ML estimates for known or invented materials (not simulated directly)

1. HfTc2Mo (space group F-43m), (110) surface: ML-GGA-PBEsol work function 4.54 eV
2. YNiSi (space group Pnma), (100) surface: ML-RPBE adsorption energy of H by RPBE -0.55 eV
3. holmium hydroxide (space group #5): ML-r²SCAN electronic permittivity 3.11
4. platinum(111)/strontium molybdate (001) (scheelite structure): ML-r2SCAN+rVV10 with HSE06 band edges electron barrier 1.65 eV
5. ordered CdSe0.75Te0.25 (space group #31): ML-DD-RSH-CAM with spin-orbit coupling estimated band gap 1.78 eV
6. glassy iron-strontium-boron (64 at.% Fe, 24 at.% Sr and 12 at.% B): ML-r²SCAN (remark: a learned potential made the glass) formation energy 0.16 eV/atom
7. BaP2 (space group #191), (10-11)-oriented surface: ML-RPBE adsorption energy of OH by RPBE -0.72 eV
8. amorphous Zn68In21Ga11 oxide: ML-r²SCAN (remark: a learned potential made the glass) static dielectric constant 13.2
9. B2Se2S (space group C2/m): ML-r2SCAN0 estimated band gap 3.41 eV
10. hexagonal strontium(10-11)/pyrochlore calcium pyrotantalate (110) junction: ML-r2SCAN+rVV10 (remark: this method failed a lab check) work of separation 1.40 J/m²
11. BBe2N2 (space group #164): ML-r²SCAN estimated band gap 0.00 eV
12. TaICl3 (space group Immm): ML-r2SCAN+rVV10 shear modulus 10.7 GPa
13. amorphous Zr52Mn24Ta17Hf7 oxide: ML-r2SCAN+rVV10 (remark: a learned potential made the glass) density 5.95 g/cm³
14. CoCuGa2Pd6W6 (space group #156), (01-12)-oriented surface: an ML model of the study of adsorption in HSE06 (starting from r2SCAN's structures) adsorption energy of NH3 by HSE06 -1.20 eV
15. BaCdTe2 (space group #140), Te vacancy (VTe): ML-r2SCAN+rVV10 with HSE06 band edges (remark: further charges may be stable) transition level above valence band (+1/0) 0.79 eV
16. Hf23.9Ba5.6Zr2.8Si2.8O64.8 glass: ML-r2SCAN+rVV10 (remark: a learned potential made the glass) formation energy -3.63 eV/atom